Estimates, from a fitted model

Columns: ML-estimated stiffness coefficient C44 [GPa]; ML-estimated total thermal conductivity [W/mK]; ML-estimated incompressibility [GPa]; ML-estimated average atomic volume [Å³]; ML-estimated Young's modulus [GPa]
La6Al4Br4Cl | 28, 4.88, 52, 28, 68
cubic CdTa (Pm-3m, cubic) | 78, 31.0, 127, 18.9, 170
Rb2NaBiBr6 | 7.8, 0.355, 16.0, 36, 21
CsNbVW | 10, 12.4, 47.1, 25, 56
K0.3Cs0.7Br | 6.0, 0.78, 15.1, 40, 20
Ti(WO4)2 | 29, 3.70, 79, 16.6, 90
Ta5Re24 | 130, 20.9, 335, 15.3, 360
Na0.75Li0.25 | 4.8, 84, 7.6, 35, 5.6
Tm4OsH6 | 52, 8.6, 91, 13.0, 130
ordered In1.5Ga0.5O3 | 68, 9.3, 188, 12.2, 190
LiAl3Cl10 | 5.8, 0.96, 11.7, 26, 16
Cd2Ge | 26, 12.1, 59, 23, 66
V2.33Si1.67 | 110, 8.5, 187, 13.2, 290
Ag0.99Pd0.01 (Fm-3m) | 49, 417, 104, 17.0, 90
cubic ReNiAu (Fm-3m, cubic) | 100, 21.4, 244, 14.1, 230
LiCd | 37, 91, 36.6, 18.3, 41